According to ML-r2SCAN, tetragonal Fe2CuSi3 [P4mm] has a plasma frequency of 3.20 eV.

According to ML-r2SCAN, SrNi2SnGe5 [Fmmm] has a plasma frequency of 3.94 eV.